# Properties predicted by machine learning for materials that may not exist (not simulated directly)

Compound  Symmetry  Theory  F_vib including zero-point energy at 200 K [meV/atom]
Se2SiS3  Cm  ML-r2SCAN  17.5
ScSnBiSe4  Pm-3m  ML-r2SCAN+rVV10  -17.0
RhPd3F8  R-3m  ML-r2SCAN  33.9
Mn4P6N12Cu  I-43m  ML-r2SCAN  89.8
NaLi11Y2Mg3P8  P1  ML-r2SCAN+rVV10  39.1
ordered RbNdZr0.25Ti0.75O4  Cc  ML-r2SCAN+U  41.2
BaGdSi6AgSe12  P21  ML-r2SCAN+rVV10  6.3
Na2ZnH4  Pnma  ML-r2SCAN  98.3
SnTa3  Pm-3n  ML-r2SCAN  -7.9
SrNa4Ge2Se6  C2  ML-r2SCAN  -4.9
LaAgO3  R-3  ML-r2SCAN  33.4
AuNiMnLaO6  C2/c  ML-r2SCAN+U  53.2
Al2BiS4  P4/nnc  ML-r2SCAN  26.4
A-site-ordered spinel Cr4InLiS8  -  ML-r2SCAN  33.7
PtNi2Ag3O6  C2/m  ML-r2SCAN  43.1
HfY3Cs3S8  R-3m  ML-r2SCAN+rVV10  5.6